README: all listed values are machine-learned estimates of what the stated method would give and should not be cited as calculations or measurements. Some random noise has been added.

The estimated HSE prediction for the binding energy Eb (> 0 is attractive) for neutral pair from neutral constituents of the C-Ru pair (C_i–Ru_i) in zincblende SiGe (ordered alloy phase) is about 1.3 eV.
We consider the B-Cd pair (BGe–CdGe) in Ge, for which the estimated HSE binding energy E$_{b}$ (neutral pair from neutral constituents, isolated defects minus complex) is 0.39 eV.
In the estimated HSE description of the Zr_Ge–Ta_Ge pair in zinc-blende SiGe (ordered alloy structure), the binding energy (positive if bound) for neutral pair from neutral constituents is 0.75 eV.
Note on the Ca_Si–N_i complex in zinc-blende SiGe (F-43m, No. 216, an ordered alloy): binding energy (positive if they attract) (between neutral defects) with estimated HSE is 1.3 eV.
In the case of N on Si's site next to interstitial Nb in diamond cubic Si (Fd-3m), the binding energy (positive if bound) for neutral pair from neutral constituents from estimated HSE is about 2.3 eV.
